Task: estimate the ML-DFT (r2SCAN) result for the FeCu6In3(010) surface (P21/m, No. 11).
Answer: electron work function 4.51 eV

Q: What does an ML model of a dielectric-dependent hybrid with spin–orbit coupling give for AgNbO3/K0.5Ag0.5NbO3 on SrHf0.5Sn0.5O3(001) (remark: this method failed a lab check)?
A: The valence band offset of the first layer with respect to the second layer is 0.32 eV.